Compound, Symmetry, Functional, Result
AlCo₁₆PtRh₂(010) surface, #2, an ML model of the study of adsorption in HSE06 (starting from r2SCAN+rVV10's structures), adsorption energy of CO by HSE06 -1.78 eV
In₂BiTe, #63, ML-r2SCAN+rVV10, plasma frequency 4.31 eV
F dissolved in Al at 700 K, -, ML-r²SCAN, free energy of segregation to grain boundaries -0.74 eV
YPdPtAl, P63mc, ML-r²SCAN, estimated band gap 0.00 eV